# Machine-learning estimates for possibly hypothetical materials (not simulated directly)

With ML-r2SCAN+rVV10, we obtain for SiBi4Te6Se3 (Pnma, no. 62) an estimated VBM–CBM gap of 0.63 eV.